Surrogate-model predictions

Formula & System & Functional & Binding energy (positive if they attract) (In_Hf(-1) + Co_i(0) → In_Hf–Co_i(-1)) [eV] \\
\hline
monoclinic HfO2 & In atom occupying a Hf site next to interstitial Co & estimated HSE06 & 0.29 \\